{"formula": "amorphous La52Si43Al5 oxynitride with 18% N", "xc": "an ML model of a learned potential", "mass density (ρ) [g/cm3]": 4.9}
{"formula": "amorphous Si14Ge11Se75", "xc": "ML-r2SCAN+D3", "remark": "a learned potential made the glass", "estimated bandgap without tail states [eV]": 1.9}
{"formula": "NaTaO₃/K₀.₅Ag₀.₅Nb₀.₇₅Sb₀.₂₅O₃ on a (001) AgTaO₃ substrate", "xc": "an ML model of a dielectric-dependent hybrid + spin-orbit coupling", "remark": "this method failed a lab check", "band offset CBM(second layer) − CBM(first layer) [eV]": -1.0}
{"formula": "tetragonal BaScCu₄Sb₄", "sg": "I4/mcm", "xc": "ML-r2SCAN meta-GGA", "bulk modulus B [GPa]": 68}
{"formula": "GeSe2", "sg": "I-42d", "case": "O on Se's site, in the growth that favours it most", "xc": "ML-r2SCAN+rVV10 with HSE06 band edges", "remark": "further charges may be stable", "midgap formation energy [eV]": 0.7}
{"formula": "monoclinic MgZrAs₂Se₆", "sg": "P2₁/c", "xc": "ML-r2SCAN+rVV10", "ΔE_f [eV atom⁻¹]": -0.8}
{"formula": "1L-arsenene contacted by MoSi₂ (110)", "xc": "ML-r2SCAN+rVV10 with HSE06 band edges", "remark": "this method failed a lab check", "Φ_Bn [eV]": 0.7}
{"formula": "Ba2SrCa3Mg6Se12", "sg": "R-3m", "case": "temperature: 300", "xc": "ML-r2SCAN meta-GGA", "direction-averaged phonon thermal conductivity of the isotopically pure crystal at 300 K from the Boltzmann transport equation with r2SCAN [W/m-K]": 3.0}
{"formula": "Ra2Ga3FeBr9Cl3", "sg": "R3", "xc": "ML-r2SCAN+rVV10", "estimated E_g [eV]": 1.3}
{"formula": "monoclinic Ra₂GeO₄", "sg": "C2/m", "xc": "ML-r2SCAN meta-GGA", "ΔE_f [eV atom⁻¹]": -2.6}
{"formula": "orthorhombic LaMgAuZn₂", "sg": "Imm2", "xc": "ML-r2SCAN meta-GGA", "intraband plasma frequency [eV]": 5.2}
{"formula": "amorphous SiO2/HfO2 with an oxide layer of 75% Ra and 25% Sr", "xc": "ML-r2SCAN meta-GGA", "remark": "a learned potential made the glass; this method failed a lab check; the HfO2 is largely crystalline", "ΔVt [V]": -1.19}
{"formula": "PdGe3O8", "sg": "Immm", "xc": "ML-r2SCAN, quasi-harmonic to first order", "direction-averaged linear expansion coefficient α_L(300 K) computed with the r2SCAN functional [ppm/°C]": 5}
{"formula": "rhombohedral TlBa₂GaTi₄O₁₂", "sg": "R3m", "xc": "ML-r2SCAN meta-GGA", "ΔE_f [eV atom⁻¹]": -3.0}
{"formula": "tetragonal gallium orthoarsenate (GaAsO₄)", "sg": "I4₁/amd", "xc": "ML-r2SCAN meta-GGA", "high-frequency dielectric constant": 3.7}
{"formula": "Pm-3n Nb3Pt(111) on C2/c Lu2SiO5(11-1)", "xc": "ML-r2SCAN+rVV10 with HSE06 band edges", "remark": "this method failed a lab check", "Φ_Bn [eV]": 1.8}
{"formula": "a-SiO₂ with a CoPt overlayer", "xc": "ML-r2SCAN meta-GGA", "remark": "a learned potential made the glass", "work of separation with slabs frozen at the interface geometry [J/m²]": 0.6}
{"formula": "monoclinic TmTi₁₄B₆SbN₄", "sg": "P2", "xc": "ML-r2SCAN meta-GGA", "ΔE_f [eV atom⁻¹]": -1.1}
{"formula": "Li3In2SbTe2AuCl5", "sg": "I-4m2", "xc": "ML-r2SCAN meta-GGA", "r2SCAN-calculated ε_inf": 5.9}
{"formula": "trigonal SrLa₃Ge₂Sb₆P₈", "sg": "P3̄m1", "xc": "ML-r2SCAN meta-GGA", "ΔE_f [eV atom⁻¹]": -0.7}
{"formula": "NaLi3Ga4Si2O12", "sg": "Pbcn", "case": "at 300 K", "xc": "ML-r2SCAN meta-GGA", "lattice contribution to thermal conductivity in the isotopically pure limit [W/m-K]": 3}
{"formula": "(130) orthorhombic Nb₃AlP surface", "sg": "Cmcm", "xc": "ML-r2SCAN meta-GGA", "surface energy per unit area [J/m²]": 1.8}
{"formula": "CaF₂ (111) on top of Ca₂GeO₄ (010)", "xc": "ML-r2SCAN+rVV10", "remark": "this method failed a lab check", "W_sep [J/m²]": 0.9}
{"formula": "tetragonal CuBe₂GaS₄", "sg": "I4̄2m", "case": "Mg_Ga defect", "xc": "an ML model of the study of a defect (r2SCAN, against HSE06's band edges)", "remark": "further charges may be stable", "formation energy of the defect with the Fermi level at mid-gap, under growth conditions that favour it [eV]": -0.1}